TaFe3Ni12 (P3m1) by ML-r2SCAN → plasma frequency ω_p 2.92 eV
ReCu3Si8P12 (P1) by ML-r2SCAN → plasma frequency ω_p 0.98 eV
MnSc5S6 (C2/m) by ML-r2SCAN → plasma frequency ω_p 3.05 eV
La5Ga8Pd9Au (Immm) by ML-r2SCAN → plasma frequency ω_p 3.31 eV